{"compound": "La6Y7In19Ni4Ir4 (01-11)", "space_group": "P-3m1, no. 164", "method": "ML-r2SCAN", "E_vac − EF [eV]": 3.51}
{"compound": "Fm-3m NaCl(100) on Fd-3m Si(111)", "method": "ML-r2SCAN+rVV10 with HSE06 band edges", "valence-band offset (NaCl minus Si) [eV]": -4.07}
{"compound": "amorphous (Ge0.68Si0.32)O2", "method": "ML-r2SCAN+rVV10", "remark": "a learned potential made the glass", "elastic modulus (E) [GPa]": 50.0}
{"compound": "Y2ZrSe5 (001)", "space_group": "Pnma, no. 62", "method": "ML-r2SCAN+rVV10", "E_vac − E_VBM [eV]": 6.20}
{"compound": "Fm-3m MgSe(100) on Pm-3m LuMg(111), fit 2", "method": "ML-r2SCAN+rVV10", "remark": "this method failed a lab check", "work of separation [J/m²]": 1.36}
{"compound": "amorphous Sr0.5Ti0.5O0.91N0.39/Si interface", "method": "ML-r2SCAN with hybrid band edges", "remark": "a learned potential made the glass; this method failed a lab check", "conduction-band offset (Sr0.5Ti0.5O0.91N0.39 minus Si) [eV]": 1.02}
{"compound": "V7Al2", "space_group": "P-3m1, no. 164", "method": "ML-r2SCAN", "predicted VBM–CBM gap [eV]": 0.00}
{"compound": "GeTaN3", "space_group": "P21, no. 4", "method": "ML-HSE06", "electronic dielectric constant": 6.11}
{"compound": "In0.6875Al0.3125P/In0.5Al0.375Ga0.125As on In0.5Al0.5As(001)", "method": "ML-HSE06+SOC", "remark": "this method failed a lab check", "valence-band offset (In0.6875Al0.3125P minus In0.5Al0.375Ga0.125As) [eV]": -0.31}
{"compound": "Zr8TiMn3N8 (111)", "space_group": "P2/m, no. 10", "method": "ML-r2SCAN", "E_vac − EF [eV]": 2.97}
{"compound": "Ca4Ta2O9", "space_group": "P21/c, no. 14", "system": "vanadium substitutional on Ta, under the most favorable growth conditions for the defect", "method": "ML-r2SCAN with HSE06 band edges", "remark": "further charges may be stable", "formation energy with the Fermi level at midgap [eV]": 0.86}
{"compound": "cubic CdO(100)/tetragonal Ba4As2O(001) junction", "method": "ML-r2SCAN+rVV10", "remark": "this method failed a lab check", "work of separation [J/m²]": 0.93}